Crystal, Symmetry, Method, Bulk modulus [GPa]
intermetallic MgTi2Co3, "P4/mmm, #123", ML-r2SCAN meta-GGA, 121
La12Ga5Cu5Bi8Te6S4, "Cm, #8", ML-r²SCAN+rVV10, 62
Na3Cr2FeHg6Pd9, "P-62m, #189", ML-r2SCAN meta-GGA, 86
ScZrMoGa, P4mm, ML-r2SCAN meta-GGA, 113